Within ML-r2SCAN with HSE06 band edges, O vacancy in Y3TaO7 in P-1 (in the growth that favours it most) (remark: further charges may be stable) is found to have a formation energy with Fermi level in mid gap of -1.22 eV.
Within an ML model of the study of a defect (r2SCAN, against HSE06's band edges, with one trapped carrier's self-interaction removed), K on Ba's site in Ba3PtZrS6 in Cc (remark: further charges may be stable) is found to have a defect's formation energy in mid-gap, under the growth that favours it of -0.03 eV.